| formula | space group | theory | electronic density of states at the Fermi level N(E_F) [per eV per atom] |
|---|---|---|---|
| MnRh3Ta2 | P-3m1 | ML-r2SCAN meta-GGA | 0.594 |